Machine-learning estimates, not calculations

tetragonal Ir₃Si (110) deposited on cubic zinc sulfide (110) by ML-predicted r²SCAN+rVV10 (remark: this method failed a lab check: work of separation) => work of separation 1.9 J/m²
Fd-3m LiGa(110) on Im-3m Li(110) by ML-predicted r²SCAN+rVV10 => work of separation 1.4 J/m²
cubic YNi₂ (111) deposited on cubic VTc (111) by ML-predicted r²SCAN+rVV10 => work of separation 3.8 J/m²
orthorhombic lead bromide (001) deposited on hexagonal scandium oxysulfide (0001) by ML-predicted r²SCAN+rVV10 => work of separation 0.3 J/m²
cubic ZrMo₂ (100) deposited on cubic cadmium oxide (100) by ML-predicted r²SCAN+rVV10 (remark: this method failed a lab check: work of separation) => work of separation 3.1 J/m²
P4132 Ta3Al2C(110) on Pm-3m CoGa(110) by ML-predicted r²SCAN+rVV10 => work of separation 3.7 J/m²
I4/m Nb5Se4(100) on Fm-3m HfN(100) by ML-predicted r²SCAN+rVV10 => work of separation 0.9 J/m²
sodium (110) coating on boron oxide (01−11) by ML-predicted r²SCAN+rVV10 (remark: this method failed a lab check: a work of adhesion's change between two substrates) => work of separation 0.5 J/m²